ScPS (space group Pnma), temperature: 300 K by ML-r2SCAN -> κL (isotopically pure) 7.6 W/(m·K)
ordered Mg0.5Hg0.5Te (space group Pmn21) by ML-r2SCAN+rVV10 -> isotope-pure κph at room temperature, averaged over directions (BTE, r2SCAN) 0.85 W/(m·K)